Neural-network predictions for real and hypothetical materials (not simulated directly)

formula & space group & functional & ferromagnetic stabilization energy relative to the lowest competing magnetic order [meV per magnetic atom] \\
\hline
NiCo & P6₃/mmc & ML-r2SCAN & 94 \\
Ru2As2S & C2/m & ML-r2SCAN+rVV10 & -4 \\
NiK₆O₄ & Cmc2₁ & ML-r2SCAN+U & 0 \\
Tc2CoGa & Pmn21 & ML-OFR2 & -6 \\
CrCu₃O₆ & P-1 & ML-r2SCAN & -21 \\
RuHf₇O₁₆ & P1 & ML-r2SCAN & -2 \\
Fe3Sb2O4H4 & Cmce & ML-r2SCAN+U+rVV10 & -31 \\
Ni₃Nb₄Ti₂B₇ & Imm2 & ML-r2SCAN & -1 \\